Ga(010) contact to ZrSe$_2$ monolayer by ML-r2SCAN+rVV10 => work of separation without relaxation 0.77 J/m²
ZrC(100) contact to MoSe$_2$ monolayer by ML-r2SCAN+rVV10 => work of separation without relaxation 0.56 J/m²
monolayer PtTe2 on VS2 by ML-r2SCAN+rVV10 => work of separation without relaxation 0.34 J/m²
Zn(10$\bar{1}$0) contact to GeSe monolayer by ML-r2SCAN+rVV10 => work of separation without relaxation 0.56 J/m²
VTe$_2$ contact to PdSe$_2$ monolayer by ML-r2SCAN+rVV10 => work of separation without relaxation 0.27 J/m²
Ti$_3$C$_2$Cl$_2$ contact to SnO monolayer by ML-r2SCAN+rVV10 => work of separation without relaxation 0.19 J/m²
monolayer MoSi2N4 on Td-MoTe2 by ML-r2SCAN+rVV10 => work of separation without relaxation 0.27 J/m²
monolayer h-BN on IrTe2 by ML-r2SCAN+rVV10 => work of separation without relaxation 0.25 J/m²
CoSi$_2$(111) contact to ZrS$_3$ monolayer by ML-r2SCAN+rVV10 => work of separation without relaxation 0.32 J/m²
Pd(100) contact to ZrS$_3$ monolayer by ML-r2SCAN+rVV10 => work of separation without relaxation 2.33 J/m²
AuIn$_2$(111) contact to arsenene monolayer by ML-r2SCAN+rVV10 => work of separation without relaxation 0.49 J/m²
TaSe$_2$ contact to SnS$_2$ monolayer by ML-r2SCAN+rVV10 => work of separation without relaxation 0.24 J/m²